Neural-network predictions (not first-principles results).

compound  functional  interface energy [J m-2]
NbGe$_2$ deposited on ZnO(000$\bar{1}$)  ML-r2SCAN meta-GGA  1.1
Nb4N5 on InAlAs2(001)  ML-r2SCAN meta-GGA  1.4
Ti2Pd on Si(001)  ML-r2SCAN meta-GGA  0.0
NbN deposited on CdS(000$\bar{1}$)  ML-r2SCAN meta-GGA  -0.2